# ML estimates for known or invented materials

crystal & method & remark & work of separation [J m⁻²] \\
\hline
AgMg (110)/Ta-ended tungsten carbide-type TaN (10−12) & ML-r²SCAN+rVV10 & this method failed a lab check & 2.69 \\
Co(0001) on TaC(110) (rock salt structure) & ML-r²SCAN+rVV10 & this method failed a lab check & 4.48 \\
TiN (001)/LaScO3 (010) & ML-r²SCAN+rVV10 & this method failed a lab check & 1.66 \\
Cd (0001)/MgF2 (101) & ML-r²SCAN+rVV10 & this method failed a lab check & 0.35 \\